Approximate values from a learned model for known or invented materials (not calculations)

tetragonal Ba2Cu2LaO8Ta in I-4m2, no. 119; ML-DFT (r2SCAN); log moment slope with log volume: 0.18
trigonal Cr3Cu8Fe6Pd18Zr6 in P-3m1, no. 164; ML-DFT (r2SCAN); interband ε2 (0.5 eV): 82